Machine-learning estimates, not calculations

When the cubic TaIr3(100)/WC-type MoP(10-10) interface is calculated with estimated r2SCAN+rVV10, the W_sep is 4.56 J/m2. When Pm-3m RuAl(110) on Fddd RuAl2(001) is calculated with estimated r2SCAN+rVV10 (remark: this method failed a lab check: work of separation), the W_sep is 4.28 J/m2. When F-43m GaAs(110) on R-3m Cs2O(10-14) is calculated with estimated r2SCAN+rVV10, the W_sep is 0.41 J/m2. When the tetragonal SrGa4(101)/rhombohedral As(0001) interface is calculated with estimated r2SCAN+rVV10, the W_sep is 0.75 J/m2. We ran estimated r2SCAN+rVV10 on Pm-3m Ba3SnO(100) on Cmcm HfSi2(010) and found that its W_sep is 1.64 J/m2. When the hexagonal Tm(10-10)/orthorhombic Ni3B(011) interface is calculated with estimated r2SCAN+rVV10, the W_sep is 4.28 J/m2. When the cubic TiIr3(111)/bcc Nb(110) interface is calculated with estimated r2SCAN+rVV10, the W_sep is 5.39 J/m2. When the tetragonal Nb5Ge3(110)/cubic CoSi2(110) interface is calculated with estimated r2SCAN+rVV10, the W_sep is 4.04 J/m2.